crystal; symmetry; system; theory; adsorption energy of O by HSE06+D4 [eV]
ScZnCsS3; Cmcm, orthorhombic; (0 1 0) face; an ML model of the study of adsorption in HSE06+D4 (starting from r²SCAN's structures); 2.24